These calculated values have been blurred a little, so none is exact

Calculations on C on O's site next to F on O's site in monoclinic HfO2 in P21/c with approximate hybrid DFT (HSE06) yield a pair binding energy (energy released on pairing) for C(O) (q = -2) + F(O) (q = +1) ⇌ (C(O)-F(O)) (q = -1) of 0.57 eV. With approximate hybrid DFT (HSE06), we obtain for the B(Si)–Crᵢ center in diamond cubic silicon a pair binding energy (energy released on pairing) for B(Si) (q = -1) + Crᵢ (q = +1) + h⁺ ⇌ (B(Si)-Crᵢ) (q = +1) of 0.54 eV. With approximate hybrid DFT (HSE06), we obtain for the B(Si)–N(C) center in 4H-silicon carbide a pair binding energy (energy released on pairing) for Fermi energy at mid-gap of 0.31 eV. Calculations on the Cl(O)–v(O) center in monoclinic zirconia with approximate hybrid DFT (HSE06) (remark: Cl_O–v_O(+5) may not be converged; the host may rearrange around Cl_O(+3)) yield a pair binding energy (energy released on pairing) for Cl(O) (q = +3) + v(O) (q = +2) ⇌ (Cl(O)-v(O)) (q = +5) of -0.46 eV. Calculations on the Ga(Hf)–Hᵢ center in ordered Hf₀.₅Zr₀.₅O₂ in Pc, no. 7 (atomically ordered alloy) with approximate hybrid DFT (HSE06) yield a pair binding energy (energy released on pairing) for neutral pair from neutral constituents of 5.12 eV.